crystal & symmetry & case & theory & remark & result \\
\hline
rhombohedral PtTe (0001)/cubic copper(I) iodide (110) stack & - & - & ML-r2SCAN+rVV10 & this method failed a lab check & ideal work of separation 0.26 J/m^2 \\
VAgSb & P4/nmm & - & ML-HSE06 & - & predicted E$_{g}$ 0.00 eV \\
C$_{15}$H$_{14}$BrFO & P$\bar{1}$ & - & ML-r2SCAN+rVV10 & - & hole eff. mass 9.1 m₀ \\
AlGaP (Al content 93.75%)/InAlP (In content 18.75%), pseudomorphic on GaAs(001) & - & - & ML-HSE06 + spin-orbit coupling & this method failed a lab check & CBO (In$_{0.1875}$Al$_{0.8125}$P − Al$_{0.9375}$Ga$_{0.0625}$P) 0.14 eV \\
Tl$_{3}$MnO$_{3}$ & P2$_{1}$/c & at 300 K & ML-r2SCAN+U & - & isotopically pure lattice thermal conductivity 0.60 W m⁻¹ K⁻¹ \\
ZrRh3 on AlN(10-10) & - & - & ML-r2SCAN with HSE06 band edges & this method failed a lab check & Schottky barrier height for electrons 2.94 eV \\
glassy Hf$_{0.53}$Te$_{0.24}$Ta$_{0.23}$O$_{2.115}$ & - & - & ML-r²SCAN & a learned potential made the glass & dielectric constant κ (static) 18.0 \\
tetragonal Ti$_{5}$Si$_{4}$ (001)/cubic cesium bromide (110) stack & - & - & ML-r2SCAN+rVV10 & this method failed a lab check & ideal work of separation 0.75 J/m^2 \\
crystalline TaMoN$_{2}$ on amorphous alumina & - & - & ML-r²SCAN & a learned potential made the glass; this method failed a lab check & WF_eff 4.86 eV \\
Ba$_{2}$CaC$_{6}$O$_{6}$N$_{6}$ & R$\bar{3}$ & O-on-N antisite & ML-r2SCAN with HSE06 band edges & further charges may be stable & acceptor ionization energy (1−/0) 4.70 eV \\
Hg$_{0.4375}$Zn$_{0.5625}$S$_{0.875}$Te$_{0.125}$/gallium arsenide, pseudomorphic on Ge$_{0.90625}$Sn$_{0.09375}$(110) & - & - & ML-HSE06 + spin-orbit coupling & this method failed a lab check & CBO (GaAs − Hg$_{0.4375}$Zn$_{0.5625}$S$_{0.875}$Te$_{0.125}$) 0.49 eV \\
cadmium selenide (10$\bar{1}$0) covered by molybdenum mononitride & - & - & ML-r2SCAN with HSE06 band edges & this method failed a lab check & Schottky barrier height for electrons 0.02 eV \\